Estimated by a model fitted to DFT

compound	symmetry	case	functional	remark	result
zinc-blende GaAs	F-43m	Ag on Ga's site next to a vacancy of Ga	ML-estimated HSE06	shallow levels aren't counted	transition level above valence band (0/-1) 0.36 eV
rutile GeO2	P42/mnm	Li on Ge's site next to a vacancy of Ge	ML-HSE06	-	binding energy (positive if they attract) (Li_Ge(-3) + v_Ge(-3) → Li_Ge–v_Ge(-6)) -1.69 eV
α-tin(II) oxide	P4/nmm, No. 129	complex formed by a Si atom occupying an O lattice site and a Na atom occupying a Sn lattice site	ML-estimated HSE06	-	binding energy (positive if they attract) (Fermi level at the valence band's top) 2.73 eV
C-type scandium sesquioxide	-	complex formed by a Ga atom occupying an O lattice site and a F atom occupying an O lattice site	estimated HSE06	-	binding energy (positive if they attract) (F_O(-1) + Ga_O(-3) → F_O–Ga_O(-4)) 0.74 eV
monoclinic zirconium(IV) oxide	-	complex formed by a Ta atom occupying a Zr lattice site and an In atom occupying a Zr lattice site	ML-estimated HSE06	-	binding energy (positive if they attract) (between neutral defects) 4.26 eV
wurtzite zinc monoxide	-	complex formed by a Fe interstitial defect and a F atom occupying an O lattice site	surrogate HSE06	shallow levels aren't counted	transition level above valence band (+2/+1) 1.87 eV
o-hafnium(IV) oxide	Pca21, No. 29	complex formed by a F atom occupying an O lattice site and an As atom occupying an O lattice site	surrogate HSE06	shallow levels aren't counted	transition level above valence band (+2/0) 2.35 eV
wurtzite gallium mononitride	P63mc, No. 186	complex formed by a vacancy on the Ga sublattice and a Cu atom occupying a Ga lattice site	ML-estimated HSE06	shallow levels aren't counted	transition level above valence band (-3/-4) 2.63 eV